Properties predicted by machine learning for possibly hypothetical materials (not simulated directly).

When CsCrPuS3 (Cmcm) is calculated with ML-r2SCAN+rVV10, the E_form is -1.60 eV per atom.
We ran ML-r2SCAN+U on MnCr2SnO6 (R3) and found that its E_form is -2.16 eV per atom.